Sr2LaBiO6 [P21/c] | ML-r2SCAN+rVV10 | G-modulus: 54 GPa
Ho6Ir5 [Immm] | ML-r2SCAN | G-modulus: 47 GPa
IrSSb [P2₁/c, No. 14] | ML-r2SCAN+rVV10 | G-modulus: 95 GPa
F₂RbS₂V [P2₁, No. 4] | ML-r2SCAN+rVV10 | G-modulus: 10 GPa
Cu₁₇Zr₂ [R3̄m, No. 166] | ML-r2SCAN | G-modulus: 56 GPa
Co₂CuY [P6̄m2, No. 187] | ML-r2SCAN | G-modulus: 46 GPa
Al₉CaCu₁₈EuGa₇O₃₆ [P3m1, No. 156] | ML-r2SCAN | G-modulus: 64 GPa
In₂PdY [Pmn2₁, No. 31] | ML-r2SCAN | G-modulus: 37 GPa